Machine-learning estimates, not calculations

At the ML-estimated HSE06 level, Cd on the B sublattice as a nearest neighbour of Cl at an interstitial site in BN (F-43m) shows an association energy for Cd_B(-1) + Cl_i(0) → Cd_B–Cl_i(-1) of 0.82 eV.
According to ML-predicted HSE06, the nearest-neighbour pair of Be on the Zn sublattice and substitutional C on the Zn site in wurtzite ZnO has a neutral-state association energy of 0.44 eV.
At the ML-predicted HSE06 level, substitutional In on the Sn sublattice paired with Si in place of one Sn atom in litharge-type SnO shows a pair binding energy for a Fermi level at the valence band's top of 0.14 eV.
According to ML-estimated HSE06, Ag substituting for Ga immediately neighbouring an interstitial Mn atom in wurtzite GaN has a binding energy (positive if they attract) (Ag_Ga(0) + Mn_i(+2) → Ag_Ga–Mn_i(+2)) of 2.15 eV.
At the ML-predicted HSE06 level, the 1NN complex of Nb at a site normally held by Si with C on the Si sublattice in β-Si3N4 shows a complex binding energy for total charge -4 of 1.25 eV.
According to surrogate HSE06, the O interstitial and a single Be atom replacing Ga side by side in monoclinic Ga2O3 has a binding energy when E_F lies at mid-gap of 0.69 eV.
According to ML-estimated HSE06, Sn on the Mo sublattice directly beside Re on the Mo sublattice in bulk 2H-MoS2 has a binding energy at E_F = mid-gap of 0.85 eV.
At the ML-HSE06 level, a F_i interstitial beside Sn on the C site in diamond shows a binding energy at E_F = mid-gap of 0.04 eV.
At the ML-estimated HSE06 level, Na at an interstitial site in the first coordination shell of the Ca_Ti substitutional defect in anatase TiO2 (I41/amd) shows a pair binding energy (Ca_Ti(0) + Na_i(+1) → Ca_Ti–Na_i(+1)) of 0.17 eV.
At the ML-estimated HSE06 level, a complex of aluminum on the silicon site and a Mn_i interstitial in diamond cubic Si (Fd-3m) shows an equilibrium binding energy at the valence band's top of 1.2 eV.
According to ML-estimated HSE06, beryllium at an yttrium site next to chlorine at an oxygen site in cubic Y2O3 has a binding energy (Fermi level at the conduction band's bottom) of 1.46 eV.
According to estimated HSE06, one La atom in an interstitial position directly beside a single Na interstitial in rhombohedral LaAlO3 (R-3c) has a binding energy (positive if they attract) (between neutral defects) of 0.26 eV.